Estimates, from a fitted model

# ML-estimated E_g [electron volts]; ML-estimated Young modulus [gigapascals]
caesium cadmium triiodide | 3.25 17
In₂Ga₆Fe₃S₁₅ | 1.92 60
NaY₃SiSe₇ | 2.31 70
K₁.₈₈Cs₀.₁₂In₈Se₁₃ | 1.99 32
GdCo₀.₃₄Mn₀.₆₆O₃ | 1.42 180
NaSc(WO₄)₂ | 4.15 110
Ge4Li10O13 | 6.00 110
Mo₀.₉Cr₀.₁Se₂ | 1.33 79